Phosphorus vacancy diffusion in triclinic CrTi(PO₄)₃ (space group P1, no. 1) (ion charge: 2, path: the easiest) was studied in ML-r2SCAN+U on a learned potential's paths, where its Em equals 1.81 eV.
Within ML-r2SCAN+rVV10 on a learned potential's paths, In migration by the interstitial mechanism in In8As7P (space group F-43m) (charge: 3, path: the easiest) is found to have an Em of 0.82 eV.
Oxygen vacancy diffusion in orthorhombic Ba₂Mg₂Zn₃Cu₃O₁₀ (space group Cmmm, no. 65) (ion charge: -2, path: the easiest) was studied in ML-HSE06 on a learned potential's paths, where its Em equals 0.87 eV.
Mgᵢ migration in monoclinic ordered Mg₀.₅Cd₀.₅Te₀.₅Se₀.₅ (space group P2₁, no. 4) (ion charge: 2, path: the easiest) was studied in ML-r2SCAN on a learned potential's paths, where its Em equals 0.60 eV.
O migration by the vacancy mechanism in LaTlO3 (space group Pnma) (charge: -2, path: the easiest) was studied in ML-HSE06 on a learned potential's paths, where its Em equals 0.47 eV.
Alᵢ migration in rhombohedral Hf₃Al₄C₆ (space group R-3m, no. 166) (path: the easiest) was studied in ML-r2SCAN on a learned potential's paths, where its Em equals 1.20 eV.
S migration by the interstitial mechanism in In2S3 (space group Pnma) (path: the easiest) was studied in ML-r2SCAN+rVV10 on a learned potential's paths, where its Em equals 0.62 eV.
Within ML-r2SCAN on a learned potential's paths, fluorine vacancy diffusion in monoclinic Na₃UF₇ (space group Cm, no. 8) (ion charge: -1, path: the easiest) is found to have an Em of 0.23 eV.